ML-DFT-r2SCAN predicts that Tl2PdPtSe4 (Pbam) has a shear modulus μ of 15.4 GPa. ML-DFT-r2SCAN gives Fe2RhPt3Ge4 (P-4m2) a shear modulus μ of 41.4 GPa.